film of I4/m Ti$_{5}$Se$_{4}$(110) on P6$_{3}$mc InN(11-20) / ML-r2SCAN+rVV10 with HSE06 band edges (remark: this method failed a lab check) / n-type Schottky barrier -0.77 eV
film of Im-3m Fe(110) on Fm-3m LiF(100) / ML-r2SCAN+rVV10 with HSE06 band edges (remark: this method failed a lab check) / n-type Schottky barrier 5.38 eV
film of R-3m PtCoO$_{2}$(0001) on P2$_{1}$/c NdCuS$_{2}$(001), fit 2 / ML-r2SCAN+rVV10 with HSE06 band edges (remark: this method failed a lab check; 4f levels left out) / n-type Schottky barrier 1.17 eV
film of P6/mmm HfB$_{2}$(0001) on C2/m In$_{2}$Ge$_{2}$O$_{7}$(010) / ML-r2SCAN+rVV10 with HSE06 band edges (remark: this method failed a lab check) / n-type Schottky barrier -0.15 eV
film of P6$_{3}$/mmc Hf$_{2}$S(10-10) on Cmc2$_{1}$ Ag$_{5}$SbS$_{4}$(010) / ML-r2SCAN+rVV10 with HSE06 band edges (remark: this method failed a lab check) / n-type Schottky barrier 0.66 eV
film of P6$_{3}$22 Ni$_{3}$N(0001) on Fm-3m Mg$_{2}$Si(111) / ML-r2SCAN+rVV10 with HSE06 band edges (remark: this method failed a lab check) / n-type Schottky barrier -0.04 eV
film of Pm-3m MgAu(100) on R-3c AlF$_{3}$(10-11) / ML-r2SCAN+rVV10 with HSE06 band edges (remark: this method failed a lab check) / n-type Schottky barrier 2.62 eV
P-3m1 ZrTe2(0001) on I-42d AgInS2(101), fit 2 / ML-r2SCAN+rVV10 with HSE06 band edges (remark: this method failed a lab check) / n-type Schottky barrier 0.58 eV